Ga1 N1 (110) surface in F$\bar{4}$3m, No. 216; ML-RPBE; adsorption energy of N by RPBE 2.39 eV